# ML estimates (not first-principles results)

We ran ML-r2SCAN+rVV10 with HSE06 band edges on NaF(100) with a hexagonal MoS2(0001) overlayer and found that its valence band offset of MoS2 with respect to NaF is 2.93 eV. We ran ML-r2SCAN+rVV10 with HSE06 band edges on MgPdF6(01-12) with a RbCl(100) overlayer, lattice match 2 and found that its valence band offset of RbCl with respect to MgPdF6 is 2.90 eV. We ran ML-r2SCAN+rVV10 with HSE06 band edges on BeSe(110) with a CaSe(100) overlayer and found that its valence band offset of CaSe with respect to BeSe is 0.66 eV. We ran ML-r2SCAN+rVV10 with HSE06 band edges on Cs2PtCl6(111) with a Bi2Se3(0001) overlayer and found that its valence band offset of Bi2Se3 with respect to Cs2PtCl6 is 1.74 eV. We ran ML-r2SCAN+rVV10 with HSE06 band edges on cubic ZnS(110) with a Tm2O2S(01-11) overlayer (remark: 4f levels left out) and found that its valence band offset of Tm2O2S with respect to ZnS is -0.22 eV. We ran ML-r2SCAN+rVV10 with HSE06 band edges on trigonal SiO2(10-11) with a SrZnO2(100) overlayer, lattice match 2 and found that its valence band offset of SrZnO2 with respect to SiO2 is 3.22 eV. We ran ML-r2SCAN+rVV10 with HSE06 band edges on CaHI(001) with a Ba2ZnN2(001) overlayer and found that its valence band offset of Ba2ZnN2 with respect to CaHI is 3.26 eV. When LiCoO2(0001) with a RhF3(10-14) overlayer is calculated with ML-r2SCAN+rVV10 with HSE06 band edges, the valence band offset of RhF3 with respect to LiCoO2 is 0.37 eV. When Sr3P2O8(01-12) with a trigonal Si3N4(10-10) overlayer is calculated with ML-r2SCAN+rVV10 with HSE06 band edges, the valence band offset of Si3N4 with respect to Sr3P2O8 is 1.98 eV. When P42/mnm MgH2(101) on R-3c Ga2O3(01-12) is calculated with ML-r2SCAN+rVV10 with HSE06 band edges, the valence band offset of MgH2 with respect to Ga2O3 is 1.16 eV. We ran ML-r2SCAN+rVV10 with HSE06 band edges on orthorhombic BaTiO3(010) with a Ga3PO7(11-20) overlayer and found that its valence band offset of Ga3PO7 with respect to BaTiO3 is -0.97 eV. When ZrSe3(001) with a BP(110) overlayer is calculated with ML-r2SCAN+rVV10 with HSE06 band edges, the valence band offset of BP with respect to ZrSe3 is -0.09 eV. When AlAs(110) with an In2Ge2O7(010) overlayer, lattice match 2 is calculated with ML-r2SCAN+rVV10 with HSE06 band edges, the valence band offset of In2Ge2O7 with respect to AlAs is -3.01 eV. We ran ML-r2SCAN+rVV10 with HSE06 band edges on Fm-3m SrO(100) on F-43m GaAs(100), fit 2 and found that its valence band offset of SrO with respect to GaAs is -2.76 eV. We ran ML-r2SCAN+rVV10 with HSE06 band edges on PbSb2O6(10-12) with a KLaS2(10-14) overlayer and found that its valence band offset of KLaS2 with respect to PbSb2O6 is 0.67 eV. When CaAl4O7(100) with a LiI(110) overlayer is calculated with ML-r2SCAN+rVV10 with HSE06 band edges, the valence band offset of LiI with respect to CaAl4O7 is 2.03 eV.